Surrogate-model predictions

ML-r²SCAN+rVV10 predicts that rhombohedral PtTe(0001) on a fluorite-type PrH2(110) substrate has a work of interfacial separation of 1.18 J/m2.
ML-r²SCAN+rVV10 gives P4/mmm CoPt(001) on P6/mmm LaZn5(10-10) a work of interfacial separation of 3.87 J/m2.